Surrogate-model predictions

- HfTe₅(010) on SmSI(0001): ML-predicted r2SCAN+rVV10 (remark: this method failed a lab check: work of separation) work of separation 0.17 J/m²
- Ru₅Si₃(110) on Sc₃InN(110): ML-predicted r2SCAN+rVV10 work of separation 3.42 J/m²
- P63/mmc Ti2AlN(0001) on R-3m B6P(01-12): ML-predicted r2SCAN+rVV10 (remark: this method failed a lab check: work of separation) work of separation 5.24 J/m²
- Cu₃Sn(001) on Cs₂O(0001): ML-predicted r2SCAN+rVV10 (remark: this method failed a lab check: work of separation) work of separation 0.46 J/m²
- ZnSiN₂(010) on BAs(110): ML-predicted r2SCAN+rVV10 work of separation 1.94 J/m²
- CaSe(100) on CaHCl(001): ML-predicted r2SCAN+rVV10 work of separation 0.2 J/m²
- Im-3m Ta(110) on Pmmn Cu3Al(100): ML-predicted r2SCAN+rVV10 work of separation 4.06 J/m²
- LaSe(100) on MoO₃(100): ML-predicted r2SCAN+rVV10 (remark: this method failed a lab check: work of separation) work of separation 2.7 J/m²
- Pt(111) on Bi₂O₂Te(112): ML-predicted r2SCAN+rVV10 (remark: this method failed a lab check: work of separation) work of separation 1.74 J/m²
- Fddd TiGe2(111) on P63/mmc Mg(0001): ML-predicted r2SCAN+rVV10 work of separation 1.52 J/m²
- film of Bi(0001) on NaF(001): ML-predicted r2SCAN+rVV10 (remark: this method failed a lab check: a work of adhesion's change between two substrates) work of separation 0.18 J/m²
- TiAl(101) on WB(112) (α-MoB structure): ML-predicted r2SCAN+rVV10 (remark: this method has passed no lab check, and failed one on pairs that react) work of separation 4.24 J/m²
- Pm-3m TiIr3(100) on I4/mmm TiGa3(001): ML-predicted r2SCAN+rVV10 work of separation 5.91 J/m²
- WSi₂(110) on YGa₂(101̄1): ML-predicted r2SCAN+rVV10 work of separation 2.62 J/m²
- P-3m1 MgBr2(0001) on Pmn21 Ag3PSe4(010): ML-predicted r2SCAN+rVV10 work of separation 0.21 J/m²
- Au(001) on YAlO3(010) (orthorhombic perovskite structure): ML-predicted r2SCAN+rVV10 (remark: this method failed a lab check: a work of adhesion's change between two substrates) work of separation 1.57 J/m²
- film of La(111) on BaO-terminated BaZrO₃(001): ML-predicted r2SCAN+rVV10 (remark: this method failed a lab check: a work of adhesion's change between two substrates) work of separation 1.09 J/m²
- Si(110) on K₂Se₃(100): ML-predicted r2SCAN+rVV10 work of separation 1.11 J/m²
- MoN(101̄0) on Cu₂ZnGeSe₄(001): ML-predicted r2SCAN+rVV10 (remark: this method failed a lab check: work of separation) work of separation 1.26 J/m²
- film of Mo(110) on TiAl-terminated Ti₃AlN(001): ML-predicted r2SCAN+rVV10 (remark: this method has passed no lab check, and failed one on pairs that react) work of separation 3.92 J/m²
- Im-3m Ta(110) on P42/mnm CrO2(110): ML-predicted r2SCAN+rVV10 work of separation 3.87 J/m²
- NbGe₂(0001) on PtF₄(100): ML-predicted r2SCAN+rVV10 (remark: this method failed a lab check: work of separation) work of separation 2.77 J/m²
- PdAs₂(100) on CuInSe₂(110): ML-predicted r2SCAN+rVV10 (remark: this method failed a lab check: work of separation) work of separation 0.87 J/m²
- Ni₃P(100) on Li₃TaO₄(001): ML-predicted r2SCAN+rVV10 (remark: this method failed a lab check: work of separation) work of separation 1.33 J/m²